Estimated by a model fitted to DFT

| formula | theory | remark | result |
|---|---|---|---|
| Ca<sub>2</sub>SnO<sub>4</sub>(101) covered by Ca(111) | ML-estimated r2SCAN+rVV10 | this method failed a lab check: work of separation | work of interfacial separation 2 J/m^2 |
| I4/mcm Co2B(101) on I-42d ZnSnAs2(110) | ML-estimated r2SCAN+rVV10 | this method failed a lab check: work of separation | work of interfacial separation 2.2 J/m^2 |
| Pm-3m ScPd3(110) on Fm-3m Pb(100) | ML-estimated r2SCAN+rVV10 | - | work of interfacial separation 2.5 J/m^2 |
| SrNb<sub>4</sub>O<sub>6</sub>(001) covered by BaNb<sub>4</sub>O<sub>6</sub>(100) | ML-estimated r2SCAN+rVV10 | - | work of interfacial separation 3.1 J/m^2 |
| KMgF<sub>3</sub>(100) covered by YN(100) | ML-estimated r2SCAN+rVV10 | - | work of interfacial separation 0.7 J/m^2 |
| BaZnOS(110) covered by Pt<sub>2</sub>Ge(10-10) | ML-estimated r2SCAN+rVV10 | this method failed a lab check: work of separation | work of interfacial separation 1.4 J/m^2 |
| cubic TaN(100) covered by K(110) | ML-estimated r2SCAN+rVV10 | - | work of interfacial separation 0.5 J/m^2 |
| Cu<sub>2</sub>CdGeTe<sub>4</sub>(001) covered by ScRh<sub>3</sub>(100) | ML-estimated r2SCAN+rVV10 | this method failed a lab check: work of separation | work of interfacial separation 2.7 J/m^2 |
| NiFe<sub>2</sub>O<sub>4</sub>(100) [spinel (110)] covered by BaPbO<sub>3</sub>(001) | ML-estimated r2SCAN+rVV10 | - | work of interfacial separation 2.6 J/m^2 |
| Ba<sub>3</sub>P<sub>14</sub>(010) covered by AuZn(100) | ML-estimated r2SCAN+rVV10 | this method failed a lab check: work of separation | work of interfacial separation 0.9 J/m^2 |
| F-43m AlAs(111)A on P63/mmc SrIn2P2(0001) | ML-estimated r2SCAN+rVV10 | - | work of interfacial separation 1.2 J/m^2 |
| ZrH<sub>2</sub>(101) covered by Ag<sub>2</sub>F(01-11) | ML-estimated r2SCAN+rVV10 | - | work of interfacial separation 2.2 J/m^2 |
| Fm-3m TaC(100) on R-3m CuAlO2(01-12) | ML-estimated r2SCAN+rVV10 | this method failed a lab check: work of separation | work of interfacial separation 0.9 J/m^2 |
| NdAlO<sub>3</sub>(10-14) covered by Ru(10-10) | ML-estimated r2SCAN+rVV10 | this method failed a lab check: work of separation | work of interfacial separation 1.8 J/m^2 |
| P4/mbm Mo3B2(201) on F-43m TiPtSn(110) | ML-estimated r2SCAN+rVV10 | this method failed a lab check: work of separation | work of interfacial separation 3.8 J/m^2 |
| Nb<sub>3</sub>Al<sub>2</sub>C(110) covered by Ca(110) | ML-estimated r2SCAN+rVV10 | - | work of interfacial separation 2.2 J/m^2 |
| LaOS(111) covered by Pt<sub>2</sub>Si(101) | ML-estimated r2SCAN+rVV10 | this method failed a lab check: work of separation | work of interfacial separation 1 J/m^2 |
| triclinic HfZrO<sub>4</sub>(110) [baddeleyite (110)] covered by YSb(100) | ML-estimated r2SCAN+rVV10 | this method failed a lab check: work of separation | work of interfacial separation 1 J/m^2 |
| interface between In(101) and LaGaO<sub>3</sub>(010) | ML-estimated r2SCAN+rVV10 | this method failed a lab check: a work of adhesion's change between two substrates | work of separation (WoS) 1.6 J/m^2 |
| tetragonal GeO<sub>2</sub>(100) covered by HoHg(100) | ML-estimated r2SCAN+rVV10 | this method failed a lab check: work of separation | work of interfacial separation 4 J/m^2 |
| MgBr<sub>2</sub>(0001) covered by WSi<sub>2</sub>(001) | ML-estimated r2SCAN+rVV10 | this method failed a lab check: work of separation | work of interfacial separation 0.3 J/m^2 |
| P63/mmc PdTe(10-10) on Pm-3m TbZn(110) | ML-estimated r2SCAN+rVV10 | - | work of interfacial separation 2.1 J/m^2 |
| SrF<sub>2</sub>(110) covered by orthorhombic CaSnO<sub>3</sub>(001) | ML-estimated r2SCAN+rVV10 | - | work of interfacial separation 1 J/m^2 |
| OsAl<sub>2</sub>(101) covered by cubic ZnS(110) | ML-estimated r2SCAN+rVV10 | - | work of interfacial separation 1.7 J/m^2 |